# A fitted model's guesses for possibly hypothetical materials

ML-r2SCAN, without spin-orbit coupling, averaged at 300 K, over all directions gives Li2Zn6Ga3HO12 in P2/c an avg. mh* of 2.9 mₑ. ML-r2SCAN+rVV10 gives Se4Br2 in C2 an effective mass of holes of 0.9 mₑ. ML-r2SCAN+U gives Mg2VWO6 in I4/m an effective mass of holes of 3.1 mₑ. ML-r2SCAN+rVV10 gives PoCl in C2/m an effective mass of holes of 0.7 mₑ. ML-r2SCAN+U+rVV10 predicts that Co5VO12 (cobalt vanadium oxide) in C2/m has an effective mass of holes of 3 mₑ. ML-r²SCAN gives Rb2CeO3 in C2/m an effective mass of holes of 5 mₑ. ML-r2SCAN+rVV10 gives Y3K3HfSe8 in R3 an effective mass of holes of 0.9 mₑ. ML-r2SCAN+rVV10 gives C18H20O in P-1 an effective mass of holes of 9 mₑ. ML-r2SCAN+rVV10 predicts that H11C12SIN2O4 in P-1 has an effective mass of holes of 8 mₑ. ML-r2SCAN+U gives Ga5Cr3O12 in P21212 an effective mass of holes of 13 mₑ. ML-r2SCAN+rVV10 predicts that ZnHg2CdS4 (zinc mercury cadmium sulfide) in I-42m has an effective mass of holes of 0.8 mₑ. ML-r2SCAN+rVV10 predicts that H9C10N3O2 in P-1 has an effective mass of holes of 7 mₑ. ML-r²SCAN gives Ca5Ge2N6 in C2/m an effective mass of holes of 1.6 mₑ. ML-r2SCAN+rVV10 predicts that Na2Ca3I2Br3F3 in Pnc2 has an effective mass of holes of 2.0 mₑ. ML-r2SCAN+U gives MgSeO4 in P2/c an effective mass of holes of 3 mₑ. ML-r²SCAN predicts that LaNb3Sb4Te4O24 in P1 has an effective mass of holes of 5 mₑ. ML-r2SCAN+U predicts that FrFe(MoO4)2 in P-3 has an effective mass of holes of 8 mₑ. ML-r2SCAN+rVV10 predicts that RbScTe2 (rubidium scandium telluride) in P-3m1 has an effective mass of holes of 0.4 mₑ. ML-r2SCAN+rVV10 gives KCa2AcSe4 (potassium calcium actinium selenide) in C2221 an effective mass of holes of 1.1 mₑ. ML-r²SCAN predicts that SrN in C2/m has an effective mass of holes of 1.8 mₑ. ML-r²SCAN predicts that Bi6ScNb3O18 (bismuth scandium niobium oxide) in Cc has an effective mass of holes of 6 mₑ. ML-r2SCAN+U predicts that Tl2Ni2O7 in C2 has an effective mass of holes of 5 mₑ. ML-r²SCAN predicts that Si22BAsO48 in C2 has an effective mass of holes of 15 mₑ. ML-r2SCAN+rVV10, averaged at 300 K predicts that ZrTiSe6 (zirconium titanium selenide) in Pnma has an avg. mh* of 0.7 mₑ.